ML-r2SCAN gives the (110) face of LuCu3 [#221] a specific surface energy of 1.37 J m⁻².